monoclinic ScMg2PN4 (space group Pm) was studied in ML-r2SCAN + SOC, where its valence-band spin-splitting strength α_v equals 0.072 eV Å.
hexagonal Li2RbKSe2 (space group P6_3/mmc) was studied in ML-r2SCAN + SOC, where its valence-band spin-splitting strength α_v equals 0.000 eV Å.
rhombohedral SrZrB2O6 (space group R-3) was studied in ML-r2SCAN + SOC, where its valence-band spin-splitting strength α_v equals 0.000 eV Å.
Within ML-r2SCAN + SOC, tetragonal Ag2CaGeTe4 (space group I-42m) is found to have a valence-band spin-splitting strength α_v of 0.403 eV Å.
Within ML-r2SCAN + SOC, triclinic Si32H32Sb2O2 (space group P-1) is found to have a valence-band spin-splitting strength α_v of 0.000 eV Å.
rhombohedral Ba8Sb3PBr4 (space group R-3m) was studied in ML-r2SCAN + SOC, where its valence-band spin-splitting strength α_v equals 0.000 eV Å.
Within ML-r2SCAN + SOC, monoclinic C8H6Br2CuN2 (space group C2/m) is found to have a valence-band spin-splitting strength α_v of 0.000 eV Å.
Within ML-r2SCAN + SOC, Na2O2RuH8 (space group Pbam) is found to have a valence-band spin-splitting strength α_v of 0.000 eV Å.
Within ML-r2SCAN + SOC, Li2P2Se6 (space group Immm) is found to have a valence-band spin-splitting strength α_v of 0.000 eV Å.
Within ML-r2SCAN + SOC, orthorhombic Bi2AlNaBa2 (space group Ibam) is found to have a valence-band spin-splitting strength α_v of 0.000 eV Å.
Within ML-r2SCAN + SOC, BaAuSF (space group P4/nmm) is found to have a valence-band spin-splitting strength α_v of 0.000 eV Å.
Within ML-r2SCAN + SOC, monoclinic CdAg2GeTe3S (space group Cm) is found to have a valence-band spin-splitting strength α_v of 0.770 eV Å.
Within ML-r2SCAN + SOC, monoclinic Ag3K9AtBr13 (space group C2) is found to have a valence-band spin-splitting strength α_v of 0.115 eV Å.
Within ML-r2SCAN + SOC, tetragonal ScCuTeO6 (space group P4_2nm) is found to have a valence-band spin-splitting strength α_v of 0.059 eV Å.
Within ML-r2SCAN + SOC, monoclinic CrAc3N5 (space group P2_1) is found to have a valence-band spin-splitting strength α_v of 0.175 eV Å.
monoclinic AgNa6Br5 (space group C2/m) was studied in ML-r2SCAN + SOC, where its valence-band spin-splitting strength α_v equals 0.000 eV Å.